A fitted model's guesses for real and hypothetical materials.

| formula | functional | remark | refractive index at 633 nm |
|---|---|---|---|
| amorphous Si43Al32Hf15Zr10 oxide | ML-r²SCAN with HSE06's shift | a learned potential made the glass; this method failed a lab check | 1.690 |
| melt-quenched amorphous Ti–Zr–Ta–O–N (19.4 at.% Ti, 10.8 at.% Zr, 7.1 at.% Ta, 31.3 at.% O and 31.3 at.% N) | ML-r²SCAN with HSE06's shift | a learned potential made the glass; this method failed a lab check | 2.71 |